Rough figures, taken from calculations and perturbed at random

formula  symmetry  system  method  remark  result
alpha-Al2O3  R-3c  vacancy of Al next to interstitial H  approximate HSE06  the host may rearrange around v_Al–H_i(-4); v_Al–H_i(-4) may not be converged  (-2/-4) CTL above the VBM 7.12 eV
beta-Ga2O3  C2/m  Li on Ga's site next to Li on Ga's site  approximate HSE06  Li_Ga–Li_Ga(-4) may not be converged  (-3/-4) CTL above the VBM 2.84 eV
monoclinic ZrO2  -  F at an interstitial site neighboring substitutional Al on the Zr site (F(i)–Al(Zr))  approximate HSE06  Al_Zr–F_i(0) can rearrange into a lower defect; Al_Zr–F_i can rearrange into a lower defect  (0/-2) CTL above the VBM 2.27 eV
monoclinic HfO2  -  N at an interstitial site neighboring substitutional Ta on the Hf site (N(i)–Ta(Hf))  approximate HSE06  Ta_Hf–N_i can rearrange into a lower defect  (+4/+3) CTL above the VBM 1.06 eV